Estimated by a model fitted to DFT

| compound | functional | remark | ideal work of separation [J m⁻²] |
|---|---|---|---|
| hexagonal Pt2Si3(0001)/cubic Li2Te(111) | ML-predicted r²SCAN+rVV10 | this method failed a lab check: work of separation | 0.9 |
| P6/mmm TiB2(0001) on Fm-3m Cu(100) | ML-predicted r²SCAN+rVV10 | - | 4.6 |
| cubic BeS(111)A/hexagonal PbI2(0001) | ML-predicted r²SCAN+rVV10 | - | 0.3 |
| Fm-3m PbS(110) on Fm-3m CaS(100) | ML-predicted r²SCAN+rVV10 | - | 0.5 |
| Sb(0001) bonded to TaSi2(0001) | ML-predicted r²SCAN+rVV10 | this method has passed no lab check, and failed one on pairs that react | 1.2 |
| Fm-3m Al(111) on Pm-3m CoAl(110) | ML-predicted r²SCAN+rVV10 | - | 3.1 |
| La(111) on Ta2O5(111) (B-type pentoxide structure) | ML-predicted r²SCAN+rVV10 | this method failed a lab check: a work of adhesion's change between two substrates | 2 |
| Au(001) bonded to Y2O3(110) | ML-predicted r²SCAN+rVV10 | this method failed a lab check: a work of adhesion's change between two substrates | 1 |
| cubic LaPt2(111)/hexagonal WC(10-10) | ML-predicted r²SCAN+rVV10 | - | 3.5 |
| Pm-3m Fe4N(100) on P-31m CdAs2O6(10-10) | ML-predicted r²SCAN+rVV10 | this method failed a lab check: work of separation | 4.1 |
| marcasite-type CuSe2(010)/fcc Pt(111) | ML-predicted r²SCAN+rVV10 | - | 1.9 |
| L12 VRh3(111)/CsCl-type NdZn(111) | ML-predicted r²SCAN+rVV10 | - | 3.5 |
| Pm-3m Ni3Ge(110) on Cmcm ZrGe2(010) | ML-predicted r²SCAN+rVV10 | - | 4 |
| cubic RhSi(110)/orthorhombic AgCuS(010) | ML-predicted r²SCAN+rVV10 | this method failed a lab check: work of separation | 1.6 |
| A15 Nb3Au(100)/hcp Lu(10-10) | ML-predicted r²SCAN+rVV10 | - | 3.7 |
| bcc Ta(110)/orthorhombic SrRuO3(100) | ML-predicted r²SCAN+rVV10 | - | 3.6 |